## monoclinic La2Lu2H2WO8 [C2]
ML-DFT (r2SCAN) results
m_e*: 4.3 m_0

## HfPF homobilayer
ML-r2SCAN+rVV10 results
remark: this method failed a lab check
work of separation W_sep: 0.352 J/m²

## amorphous Hf48Ti26Mg26 oxide
ML-DFT (r2SCAN) results
remark: a learned potential made the glass
static dielectric constant ε_0: 19.5

## AgNbO3/Ba0.5Pb0.5Hf0.75Ti0.25O3 heterojunction, pseudomorphic on Ca0.5Pb0.5Zr0.5Sn0.5O3(001)
an ML model of a dielectric-dependent hybrid with spin–orbit coupling results
remark: this method failed a lab check
conduction band offset ΔE_c (positive if lower in AgNbO3): 1.26 eV

## Si5ScZn6 [Cmmm]
ML-DFT (r2SCAN) results
ħω_p: 5.20 eV

## Np2ScTi8AsN13 [P-3m1]
ML-DFT (r2SCAN) results
estimated bandgap: 0.00 eV

## interface between Rh(111) and rock salt-type HfC(001)
ML-r2SCAN+rVV10 results
remark: this method failed a lab check
W_sep: 3.62 J/m²

## Ba-doped Ti at 900 K
ML-DFT (r2SCAN) results
GB segregation free energy: -0.58 eV

## tetragonal Na2Rh2Cu4Sn5 [I4/mmm]
ML-DFT (r2SCAN) results
modulus of rigidity: 28.0 GPa

## Bi [R-3m], dilute Ga solute
ML-r2SCAN+rVV10 results
solution energy referenced to the solute's elemental chemical potential: 0.59 eV

## HfTi2O6 [C2/m]
ML-DFT (r2SCAN) results
remark: without LO-TO splitting
highest-frequency Γ mode without LO–TO splitting: 820 1/cm

## interface between Mo(110) and SnO2-terminated cubic perovskite-type BaSnO3(001)
ML-r2SCAN+rVV10 with HSE06 band edges results
barrier height Φ_Bn: -0.57 eV

## hexagonal VSeS [P63mc]
ML-r2SCAN+rVV10 results
modulus of rigidity: 27.1 GPa

## Pm-3m LaPb3(100) on Pm-3m ErMg(110), fit 2
ML-r2SCAN+rVV10 results
remark: this method failed a lab check
W_sep: 1.93 J/m²

## SrSnxTi1−xO3 (x = 0.25)/BiGaO3 heterojunction, pseudomorphic on SrTiO3(001)
an ML model of a dielectric-dependent hybrid with spin–orbit coupling results
remark: this method failed a lab check
conduction band offset ΔE_c (positive if lower in SrSn0.25Ti0.75O3): 0.40 eV

## amorphous HfSiO4/BaTi interface
ML-DFT (r2SCAN) results
remark: a learned potential made the glass; this method failed a lab check
EWF: 3.60 eV

## triclinic Fe2S6O21 [P-1], substitutional lead impurity at the iron site (Pb_Fe)
ML-DD-RSH-CAM results
remark: further charges may be stable
(+1/0) donor level above the valence band: 2.37 eV

## non-crystalline Te0.4Sr0.28S0.2As0.12
ML-r2SCAN with HSE06's shift results
remark: a learned potential made the glass; this method failed a lab check
estimated Tauc gap: 1.39 eV

## monoclinic MoCoP6 [C2/m]
ML-DFT (r2SCAN) results
ħω_p: 1.82 eV

## Sc3FeC4/ZnTe(001) Schottky contact
ML-r2SCAN with HSE06 band edges results
remark: this method failed a lab check
barrier height Φ_Bn: 0.80 eV

## rhombohedral FeAlSeO6 [R-3m], at T = 300 K
ML-r2SCAN+U results
lattice contribution to thermal conductivity in the isotopically pure limit: 17.7 W/m·K

## orthorhombic Mg2PtH3 [Immm]
ML-DFT (r2SCAN) results
E_f: -0.42 eV/atom

## P-3m1 Hf2N2S(0001) on R3m InSe(0001)
ML-r2SCAN+rVV10 results
remark: this method failed a lab check
W_sep: 0.28 J/m²

## monoclinic KAsS2 [Cc]
ML-r2SCAN+rVV10 results
modulus of rigidity: 8.1 GPa

## Cu2SiS3(010)/Ca4P2O(001) stack
ML-r2SCAN+rVV10 results
remark: this method failed a lab check
W_sep: 0.90 J/m²

## monoclinic TeP4SeS16 [C2/m]
ML-r2SCAN and r2SCAN+rVV10 results
total (electronic + ionic) dielectric constant: 9.9

## ML Bi2Te3 supported on MoSi2(110)
ML-r2SCAN+rVV10 results
ideal work of separation (unrelaxed): 1.14 J/m²

## monoclinic Cs2Na3TlO4 [P21/c]
ML-hybrid DFT (HSE06) results
estimated bandgap: 2.92 eV

## orthorhombic BeScAlO4 [Pnma]
ML-DFT (PBEsol) results
bulk modulus K: 195 GPa

## orthorhombic SrCa2CdS4 [Cmmm]
ML-hybrid DFT (HSE06) results
estimated bandgap: 3.24 eV

## amorphous SiO2/HfO2 interface modified by an oxide layer of 75 at.% Na and 25 at.% Ti on a cation basis
ML-DFT (r2SCAN) results
remark: a learned potential made the glass; this method failed a lab check; the HfO2 is largely crystalline
Vth change: -1.326 V

## hexagonal Ca4AuIn [P63mc]
ML-DFT (r2SCAN) results
ħω_p: 1.89 eV